README: all listed values are machine-learned estimates of what the stated method would give and should not be cited as calculations or measurements. Some random noise has been added.

The pairing energy (> 0 is attractive) for neutral defects for Pt_{Ge}-In_{Si} in zinc-blende Si0.5Ge0.5 (F-43m, atomically ordered alloy), according to ML-predicted DFT-HSE06, is 0.2 eV.
For the Si–As complex (SiO–AsO) in antiferrodistortive SrTiO3, ML-predicted DFT-HSE06 gives the binding energy (positive if they attract) (between neutral defects) as 1.91 eV.
Question: For Mg on Si's site next to Se on Si's site in diamond cubic Si (Fd-3m), what is the binding energy of the complex for neutral pair from neutral constituents (> 0 is attractive) in ML-predicted DFT-HSE06? Answer: about 2.79 eV.
For the Sb(0001)/RuB2(110) (ruthenium diboride structure) interface after the addition of 9.9e14 Cl atoms per square centimetre (remark: this method has passed no lab check, and failed one on pairs that react), the impurity-modified work of separation expected from ML-predicted r²SCAN+rVV10 is 0.4 J/m2.
Modelling the Ru-Mo pair (Ru_Ti–Mo_i) in rutile TiO2 with ML-predicted DFT-HSE06, one finds that the binding energy (positive if they attract) (between neutral defects) is about 4.0 eV.
Here the relaxed interfacial work of separation for a film of Fe(110) on WO3(001) (monoclinic tungsten trioxide structure) with O at 12.9 atoms per nm² at the interface (remark: this method failed a lab check: a work of adhesion's change between two substrates) is given by ML-predicted r²SCAN+rVV10 as about 0.45 J/m2.
The ML-predicted DFT-HSE06 data give the binding energy (positive if they attract) (between neutral defects) for the Bi(Ga)–Sb(O) complex in beta-gallia as 1.9 eV.
If ML-predicted DFT-r2SCAN is used for the Tl/Ge(001) heterointerface hosting the Pd_i defect (remark: an idealized interface), the resulting segregation energy per atom (most stable interface position minus a position inside the semiconductor) is about -1.75 eV.
For the Nb_W-Zn_i complex in 2H-tungsten disulfide (P63/mmc), ML-predicted DFT-HSE06 gives the pair binding energy for neutral defects (positive means attraction) as 1.7 eV.
[ML-predicted DFT-r2SCAN] The work of separation for La(001) on Nb2C(01-11) (anti-CdI2 structure) with H at 1 monolayer coverage between them (remark: not checked against measurements) is 1.68 J/m2.
At the ML-predicted DFT-HSE06 level, the binding energy (positive if they attract) (between neutral defects) for Te on As's site next to interstitial Pt in zinc-blende GaAs (F-43m) is 0.6 eV.
With the ML-predicted DFT-r2SCAN functional, the work of separation (relaxed, with the impurity staying on whichever surface gives the lower energy) for Sn(100) on TaC(001) (rock salt structure) with 3.7e14 atoms/cm² of O trapped beneath the film (remark: not checked against measurements) works out to about 0.3 J/m2.
The entry for S on Si's site next to interstitial Li in diamond cubic Si (Fd-3m) records the ML-predicted DFT-HSE06 binding energy for neutral pair from neutral constituents (isolated defects minus complex) as 0.82 eV.
If ML-predicted DFT-HSE06 is used for Ca substituting for In neighboring Pd at an interstitial site (Ca_In–Pd_i) in indium phosphide (InP), the resulting binding energy of the complex (isolated defects minus complex) for neutral pair from neutral constituents is 1.7 eV.
